These calculated values have been blurred a little, so none is exact

According to approximate HSE06, a complex of substitutional Ca on the Hf site and interstitial H at nearest-neighbour separation in monoclinic HfO2 (P21/c) has a -1/-3 level below the conduction band minimum of 0.93 eV. At the approximate HSE06 level, zirconium at an aluminum site beside a F_O substitution in α-Al2O3 (remark: some electrons of F_O–Zr_Al(-3) may be the host's own) shows a binding energy (attraction positive) for F_O(-1) + Zr_Al(-1) + e⁻ → F_O–Zr_Al(-3) of 2.85 eV.